ML-r²SCAN+rVV10 gives amorphous Si75K13Ti12 oxide (remark: a learned potential made the glass) a mass density ρm of 2.31 g cm⁻³. ML-r²SCAN+rVV10 predicts that amorphous Si4Ag75Te21 (remark: a learned potential made the glass) has a mass density ρm of 8.26 g cm⁻³. ML-r²SCAN+rVV10 gives melt-quenched amorphous La2O3-ZrO2-SiO2 (33.1 mol% ZrO2 and 23 mol% SiO2, balance La2O3) (remark: a learned potential made the glass) a mass density ρm of 5.63 g cm⁻³. ML-r²SCAN+rVV10 predicts that melt-quenched amorphous Ta0.76B0.24O2.26 (remark: a learned potential made the glass) has a mass density ρm of 6.49 g cm⁻³. ML-r²SCAN+rVV10 predicts that melt-quenched amorphous Si0.81Sr0.19OxNy (N/(N+O) = 0.77) (remark: a learned potential made the glass) has a mass density ρm of 3.28 g cm⁻³. ML-r²SCAN+rVV10 predicts that melt-quenched amorphous Sb65Te35 (remark: a learned potential made the glass) has a mass density ρm of 6.06 g cm⁻³. ML-r²SCAN+rVV10 predicts that amorphous Nb43S43Ba14 (remark: a learned potential made the glass) has a mass density ρm of 5.44 g cm⁻³. ML-r2SCAN gives a-B34Fe61Zr5 (remark: a learned potential made the glass) a mass density ρm of 7.00 g cm⁻³.